Surrogate-model predictions

Formula	Symmetry	System	Functional	Remark	Result
bulk 2H-WSe2	-	As replacing a Se atom paired with a vacancy on the W site	ML-estimated HSE06	-	binding energy for all-neutral constituents 0.83 eV
bixbyite In2O3	Ia-3	nearest-neighbour pair of interstitial O and the P_O substitutional defect	ML-predicted HSE06	shallow levels aren't counted	thermodynamic charge transition level (+3/+1) from the valence band 1.93 eV
hexagonal La2O3	P-3m1	C_O-Ga_La pair	estimated HSE06	shallow levels aren't counted	transition level above valence band (+4/+2) 2.92 eV
crystalline InGaZnO4, with Ga and Zn ordered in rows	-	Zn on Ga's site next to interstitial N	surrogate HSE06	-	binding energy with pair and constituents neutral 1.82 eV
α-quartz SiO2	P3221	nearest-neighbor pair of a Zn atom occupying a Si site and substitutional Sc on the Si sublattice	surrogate HSE06	shallow levels aren't counted	-1/-2 ionization level above the VBM 3.04 eV
α-Al2O3	R-3c	interstitial O beside a Cl_O substitution	estimated HSE06	shallow levels aren't counted	ε(+1/-1) above the valence band maximum 3.68 eV
litharge-type SnO	-	nearest-neighbor pair of an oxygen interstitial and substitutional titanium on the tin sublattice	ML-estimated HSE06	-	reaction energy gain for Ti_Sn(0) + O_i(0) → Ti_Sn–O_i(0) 0.46 eV
Ga2O3	-	I_O–V_O complex carrying total charge -1, β-phase	ML-predicted HSE06	-	migration barrier 4.26 eV
2H-MoS2	P63/mmc	Al at a site normally held by Mo with C substituting for S as its nearest neighbour	ML-HSE06	-	binding energy of the -1 complex 0.61 eV
ZnS	F-43m	interstitially diffusing Sn, q = 0, zinc-blende	ML-HSE06	-	migration energy 0.85 eV
4H-SiC	-	O on Si moving with a neighbouring V_Si, q = -2	estimated r2SCAN	-	migration barrier 6.07 eV
zinc-blende GaAs	-	nearest-neighbour configuration of the Lu-on-Ga substitution and Li substituting for Ga	ML-HSE06	shallow levels aren't counted	transition level above valence band (-1/-2) 0.36 eV